formula	space group	case	theory	remark	result
film of TmAu(110) (Pm3̄m) on CdAs₂O₆(101̄0) (P3̄1m)	-	-	ML-r²SCAN+rVV10 with HSE06 band edges	this method failed a lab check; 4f levels left out	Schottky barrier to the conduction band 0.12 eV
Pd₅CuIn₂	P4/mmm, #123	-	ML-r2SCAN meta-GGA	-	room-temperature resistivity 5.2 micro-ohm cm
BaGa₁₀Ta₂	Fmmm, #69	-	ML-r2SCAN meta-GGA	-	plasma energy ħω_p 3.81 eV
BaLiSc₂Sn₃Te₅	C2/c, #15	-	ML-r2SCAN meta-GGA	-	shear modulus 21.0 GPa
amorphous In43Si40Sn17 oxide	-	-	ML-r²SCAN with HSE06's shift	a learned potential made the glass; this method failed a lab check	predicted Tauc-plot optical bandgap 3.26 eV
V₂Pd₉Au	P4/mmm, #123	-	ML-r2SCAN meta-GGA	-	shear modulus 66 GPa
AlPO₄(0001) (P3₁21)/PbS(111) (Fm3̄m)	-	-	ML-r²SCAN+rVV10	this method failed a lab check	ideal work of separation (W_sep) 1.26 J m⁻²
film of CoSi₂(110) (Fm3̄m) on YPtSb(110) (F4̄3m)	-	-	ML-r²SCAN+rVV10 with HSE06 band edges	this method failed a lab check	Schottky barrier to the conduction band 0.66 eV
amorphous Sb25Ge7Si3Se65	-	-	an ML model of a learned potential	-	density (d) 4.71 g/cm³
Pt₂TiSe₆(301̄) surface	P2/m, #10	-	ML-r2SCAN meta-GGA	-	surface energy σ 0.29 J m⁻²
Mo-B-Ta amorphous alloy (31 at.% B and 17 at.% Ta, balance Mo)	-	-	ML-r2SCAN meta-GGA	a learned potential made the glass	energy of formation ΔEf -0.07 eV atom⁻¹
a-Sb-Te-Zn (42 at.% Te and 15 at.% Zn, balance Sb)	-	-	ML-r2SCAN meta-GGA	a learned potential made the glass	static dielectric constant ε0 35.7
a-H-Ge-In (21 at.% Ge and 20 at.% In, balance H)	-	-	ML-r²SCAN+rVV10	a learned potential made the glass	mass per unit volume 5.00 g/cm³
film of AgZn on BP(001)	-	-	ML-r²SCAN with HSE06 band edges	this method failed a lab check	Schottky barrier to the conduction band 1.19 eV
GaAs0.9375P0.0625/In0.3125Ga0.6875As0.9375P0.0625 on In0.125Al0.875As(001)	-	-	ML-HSE06 + spin-orbit coupling	this method failed a lab check	ΔEc (second layer relative to the first layer) -0.26 eV
a-As-S-Se-Si (33 at.% S, 14 at.% Se and 10 at.% Si, balance As)	-	-	ML-r²SCAN+D3	a learned potential made the glass	predicted energy gap excluding band tails 1.91 eV
Cd₆Te₅S	Cm, #8	neutral Cd monovacancy (V_Cd), in the cadmium-rich limit	ML-r²SCAN+rVV10	-	defect formation energy 2.67 eV
VO(AsO₄)	P31m, #157	-	ML-r2SCAN meta-GGA	-	electron effective mass 3.4 m_0
a-Al₂O₃/Pb₃Si interface	-	-	ML-r2SCAN meta-GGA	a learned potential made the glass	ideal work of separation with unrelaxed surfaces 0.32 J m⁻²
Ti₂GaSnP₃H₂O₁₅	Cm, #8	-	ML-r²SCAN0	-	predicted band-gap energy 5.41 eV
CaPbBr4	C2/m	-	ML-r²SCAN+rVV10	-	enthalpy of formation -1.66 eV atom⁻¹
Ba2Au4Ga3Bi	Fm-3m	-	ML-r2SCAN meta-GGA	-	shear modulus 16.6 GPa
AgMg(110)/corundum-structured Al₂O₃(112̄0) interface	-	-	ML-r²SCAN+rVV10 with HSE06 band edges	-	Schottky barrier to the conduction band 2.78 eV
Ba₃Y₂Si₇N₁₂(010) surface	Cmce, #64	-	ML-r2SCAN meta-GGA	-	ionization potential 1.98 eV